A fitted model's guesses for known or invented materials (not calculations):

| formula | functional | remark | valence band step from β-Ga<sub>2</sub>O<sub>3</sub> to β-In<sub>0.5</sub>Ga<sub>1.5</sub>O<sub>3</sub> [eV] |
|---|---|---|---|
| β-In0.5Ga1.5O3/β-Ga2O3 on β-Al0.5In0.25Ga1.25O3(−201) | an ML model of a dielectric-dependent hybrid + spin-orbit coupling | this method failed a lab check | 0.27 |